Values estimated by a neural network:

At the ML-r2SCAN meta-GGA level, PrAcAl<sub>2</sub>O<sub>6</sub> (praseodymium actinium aluminum oxide) (Fm-3m, #225) shows a bulk modulus of 211 GPa.
According to ML-r²SCAN on a learned potential's paths, S vacancy migration in Zn<sub>3</sub>MgS<sub>4</sub> (zinc magnesium sulfide) (I-42m, #121) (ion charge: -2, path: the easiest) has a migration barrier of 1.47 eV.
According to ML-r²SCAN with HSE06's shift, a-Hf<sub>0.51</sub>La<sub>0.43</sub>Al<sub>0.06</sub>O<sub>0.859</sub>N<sub>0.597</sub> (remark: a learned potential made the glass; this method failed a lab check) has an estimated Tauc gap of 3.34 eV.
According to ML-r2SCAN meta-GGA, Ta and Sc on each other's sites in ScTaO<sub>4</sub> (scandium tantalum oxide) (P2/c, #13) (charge: 0) has an energy to exchange two nearby atoms of 1.16 eV.